Output of a DFT surrogate for materials that may not exist (not calculations)

Compound; Symmetry; Method; Elastic stiffness C12 [GPa]
monoclinic Mg2Cu2Sc3; C2/m, No. 12; ML-r2SCAN; 48